Estimates, from a fitted model

Furthermore, Zr3.93Ge0.07 exhibits an ML-estimated bulk modulus of 90 GPa.